Machine-learning estimates, not calculations

Within ML-estimated r2SCAN+rVV10, a TiAlN2(001) [rock salt (100)]/Mo3Ge(100) stack is found to have an ideal work of separation of 2.91 J m⁻².
Within ML-estimated r2SCAN+rVV10, I4/mmm Gd2BiO2(103) on Pnma BaI2(001) (remark: this method failed a lab check: work of separation) is found to have an ideal work of separation of 0.57 J m⁻².
Within ML-estimated r2SCAN+rVV10, La(001)/ZrN(110) (remark: this method has passed no lab check, and failed one on pairs that react) is found to have an ideal work of separation of 2.85 J m⁻².
Ce(111) on Al-ended V2AlC(0001) (211 MAX structure) was studied in ML-estimated r2SCAN+rVV10 (remark: this method has passed no lab check, and failed one on pairs that react), where its ideal work of separation equals 2.63 J m⁻².
R-3m TlSbTe2(0001) on I4/m Ga2Te5(100) was studied in ML-estimated r2SCAN+rVV10, where its ideal work of separation equals 0.28 J m⁻².
Within ML-estimated r2SCAN+rVV10, a TbMg(110)/HfIr3(111) stack is found to have an ideal work of separation of 3.57 J m⁻².
Within ML-estimated r2SCAN+rVV10, a Nb3Ge(100)/LuS(100) stack is found to have an ideal work of separation of 2.38 J m⁻².
Within ML-estimated r2SCAN+rVV10, Pm-3n Nb3Ge(100) on I4/mmm Ca4P2O(001) (remark: this method failed a lab check: work of separation) is found to have an ideal work of separation of 1.75 J m⁻².
Within ML-estimated r2SCAN+rVV10, a cubic La(100)/BaSe(100) stack (remark: this method failed a lab check: work of separation) is found to have an ideal work of separation of 0.75 J m⁻².
an Er(10-11)/MgWO4(010) stack was studied in ML-estimated r2SCAN+rVV10 (remark: this method failed a lab check: work of separation), where its ideal work of separation equals 2.22 J m⁻².
P4/nmm ZrS(001) on Pm-3m AuZn(100) was studied in ML-estimated r2SCAN+rVV10, where its ideal work of separation equals 0.98 J m⁻².
Within ML-estimated r2SCAN+rVV10, a ThN(100)/NaCl(110) stack (remark: this method failed a lab check: work of separation) is found to have an ideal work of separation of 0.53 J m⁻².
Na(110)/YTaO4(010) was studied in ML-estimated r2SCAN+rVV10 (remark: this method failed a lab check: a work of adhesion's change between two substrates), where its ideal work of separation equals 0.66 J m⁻².
Within ML-estimated r2SCAN+rVV10, a Pm(0001)/ε-GaSe(0001) stack (remark: this method failed a lab check: work of separation) is found to have an ideal work of separation of 1.62 J m⁻².
Within ML-estimated r2SCAN+rVV10, a Ru4Si3(001)/CaHCl(001) stack (remark: this method failed a lab check: work of separation) is found to have an ideal work of separation of 0.37 J m⁻².
a ThTe(110)/ScPt(110) stack was studied in ML-estimated r2SCAN+rVV10, where its ideal work of separation equals 1.79 J m⁻².
a Hf2Si(001)/NbC(100) stack was studied in ML-estimated r2SCAN+rVV10, where its ideal work of separation equals 3.95 J m⁻².
a Th(110)/As2Te3(001) stack was studied in ML-estimated r2SCAN+rVV10 (remark: this method failed a lab check: work of separation), where its ideal work of separation equals 3.37 J m⁻².
a BaSiO3(001)/CuScO2(11-20) stack was studied in ML-estimated r2SCAN+rVV10, where its ideal work of separation equals 1.27 J m⁻².
a NbIr(100)/SnSe(010) (Cmcm) stack was studied in ML-estimated r2SCAN+rVV10 (remark: this method failed a lab check: work of separation), where its ideal work of separation equals 2.45 J m⁻².
R-3m MoB2(10-11) on P-6m2 NbN(10-12) was studied in ML-estimated r2SCAN+rVV10, where its ideal work of separation equals 4.23 J m⁻².
Within ML-estimated r2SCAN+rVV10, Cmcm VB(010) on P63/mmc WSe2(0001) (remark: this method failed a lab check: work of separation) is found to have an ideal work of separation of 1.89 J m⁻².
Within ML-estimated r2SCAN+rVV10, a TaNi2(110)/Ta5B6(010) stack is found to have an ideal work of separation of 6.12 J m⁻².
Within ML-estimated r2SCAN+rVV10, Al(111)/polar orthorhombic hafnia-type ZrO2(210) (remark: this method failed a lab check: a work of adhesion's change between two substrates) is found to have an ideal work of separation of 1.29 J m⁻².